Machine-learning estimates, not calculations

crystal	method	remark	interfacial work of separation [J m⁻²]
Fm-3m Pt(100) on Pm-3m PrCd(100)	ML-r2SCAN+rVV10	-	4.8
C2/m AlNbO4(110) on F-43m InAs(110)	ML-r2SCAN+rVV10	-	0.6
BaSrTi<sub>2</sub>O<sub>6</sub>(110) [I4mm] [perovskite (100)] on top of BaMg<sub>2</sub>Sb<sub>2</sub>(0001) [P-3m1]	ML-r2SCAN+rVV10	-	1.4
ZnSe(110) [F-43m] on top of K<sub>3</sub>Bi(10-10) [P6<sub>3</sub>/mmc]	ML-r2SCAN+rVV10	-	0.5
Pnma ThSe2(001) on P63/mmc BaAgP(0001)	ML-r2SCAN+rVV10	-	1.1
NbGe<sub>2</sub>(10-10) [P6<sub>2</sub>22] on top of BiVO<sub>4</sub>(010) [C2/c]	ML-r2SCAN+rVV10	this method failed a lab check: work of separation	1.5
Fm-3m LaH2(110) on Pnma YScO3(110)	ML-r2SCAN+rVV10	this method failed a lab check: work of separation	1.4
interface between Ba(110) and Ti-terminated 312 MAX-structured Ti<sub>3</sub>AlC<sub>2</sub>(0001)	ML-r2SCAN+rVV10	this method has passed no lab check, and failed one on pairs that react	1.7
Pm-3m ScPd3(100) on P63/mmc Mg(0001)	ML-r2SCAN+rVV10	-	3.2
interface between Os(0001) and pseudobrookite-structured Ta<sub>3</sub>N<sub>5</sub>(110)	ML-r2SCAN+rVV10	this method failed its lab check	2.2
Ti<sub>3</sub>Al(0001) [P6<sub>3</sub>/mmc] on top of MgMoN<sub>2</sub>(0001) [P6<sub>3</sub>/mmc]	ML-r2SCAN+rVV10	this method failed a lab check: work of separation	2.2
CaBr<sub>2</sub>(010) [Pnnm] on top of HfSiO<sub>4</sub>(100) [I4<sub>1</sub>/amd]	ML-r2SCAN+rVV10	-	0.7
interface between CuAu(101) and Pd-terminated delafossite-structured PdCoO<sub>2</sub>(0001)	ML-r2SCAN+rVV10	this method has passed no lab check, and failed one on pairs that react	3.7
LaZn(111) [Pm-3m] on top of WS<sub>2</sub>(0001) [P6<sub>3</sub>/mmc]	ML-r2SCAN+rVV10	this method failed a lab check: work of separation	1.1
MnGa(001) [P4/mmm] on top of LaCuOSe(102) [P4/nmm]	ML-r2SCAN+rVV10	this method failed a lab check: work of separation	1.7
WN(10-10) [P-6m2] on top of Co<sub>2</sub>MnSi(110) [Fm-3m]	ML-r2SCAN+rVV10	-	2.3
SiC(110) [F-43m] on top of Hg<sub>3</sub>S<sub>2</sub>Cl<sub>2</sub>(100) [I2<sub>1</sub>3]	ML-r2SCAN+rVV10	-	1.7
interface between Li(110) and FeSi-structured CoSi(110)	ML-r2SCAN+rVV10	this method has passed no lab check, and failed one on pairs that react	2.2
P4/mmm NbIr(101) on Ibam Ba2ZnAs2(010)	ML-r2SCAN+rVV10	this method failed a lab check: work of separation	1.7
P4/mmm CuAu(001) on R-3m MoB2(10-14)	ML-r2SCAN+rVV10	-	3.4
Li<sub>2</sub>S(111) [Fm-3m] on top of La<sub>3</sub>TaO<sub>7</sub>(110) [Cmcm]	ML-r2SCAN+rVV10	-	1.5
P213 PdGa(110) on P6/mmm NbAu2(10-11)	ML-r2SCAN+rVV10	-	2.9
LuIr<sub>2</sub>(110) [Fd-3m] on top of YbHg(110) [Pm-3m]	ML-r2SCAN+rVV10	-	3.1
W(110) [Im-3m] on top of MgSb<sub>2</sub>O<sub>6</sub>(001) [P4<sub>2</sub>/mnm]	ML-r2SCAN+rVV10	this method failed a lab check: work of separation	4.3